ML-r2SCAN+rVV10 predicts that a-Al6C68H20O6 (density 2.312 g/cm³) (remark: a learned potential made the glass) has a formation energy of 0.02 eV/atom.

ML-r2SCAN+rVV10 gives a-Hf0.59Si0.41OxNy (N/(N+O) = 0.06) (remark: a learned potential made the glass) a formation energy of -3.25 eV/atom.